These calculated values have been blurred a little, so none is exact.

For a zirconium–hydrogen defect pair (Zr_Ga–H_i) in β-Ga2O3, the approximate HSE binding energy (positive if they attract) (between neutral defects) is 0.1 eV.
With the approximate HSE functional, the binding energy (positive if they attract) (between neutral defects) for an arsenic–nitrogen defect pair (As_Si–N_Si) in diamond cubic Si works out to 2.17 eV.
The table lists the approximate HSE binding energy (positive if they attract) (between neutral defects) for a carbon–fluorine defect pair (C_i–F_i) in diamond cubic Si as about 2.1 eV.
For Li on Ga's site next to Zn on Ga's site in beta-Ga2O3 (C2/m), the binding energy (positive if they attract) (between neutral defects) at the approximate HSE level of theory is 0.92 eV.
What does approximate HSE give for the binding energy (positive if they attract) (between neutral defects) of a hafnium–strontium defect pair (Hf_La–Sr_La) in hexagonal La2O3 (remark: a level of Hf_La(0) may be missing)? 5.15 eV.
According to approximate HSE, the binding energy (positive if they attract) (between neutral defects) for a vacancy of O next to a vacancy of Ti in anatase TiO2 (I41/amd) (remark: the host may rearrange around v_O–v_Ti(0); the host may rearrange around v_Ti(0)) equals about 4.71 eV.
The short answer is that the approximate HSE binding energy (positive if they attract) (between neutral defects) for a magnesium–sodium defect pair (Mg_Si–Na_i) in α-quartz SiO2 (P3_221, trigonal) (remark: the host may rearrange around Mg_Si(0)) is 6.8 eV.
Within approximate HSE, the binding energy (positive if they attract) (between neutral defects) for a nitrogen–silicon defect pair (N_O–Si_Al) in α-Al2O3 (R-3c, rhombohedral) comes to about 5.47 eV.
In the approximate HSE description of a vacancy–hydrogen defect pair (V_N–H_i) in Si2N2O (Cmc2_1, orthorhombic) (remark: v_N–H_i(0) can rearrange into a lower defect; v_N–H_i can rearrange into a lower defect; v_N(0) can rearrange into a lower defect; v_N can rearrange into a lower defect), the binding energy (positive if they attract) (between neutral defects) is about 4.2 eV.
For a nitrogen–phosphorus defect pair (N_C–P_C) in cubic diamond (C), the approximate HSE binding energy (positive if they attract) (between neutral defects) is 2.28 eV.
The predicted binding energy (positive if they attract) (between neutral defects) for B on N's site next to Si on B's site in h-BN (P63/mmc), using approximate HSE, is 2.1 eV.
Modelling a beryllium–gallium defect pair (Be_Si–Ga_Si) in 4H-SiC (P6_3mc, hexagonal) with approximate HSE, one finds that the binding energy (positive if they attract) (between neutral defects) is 0.7 eV.
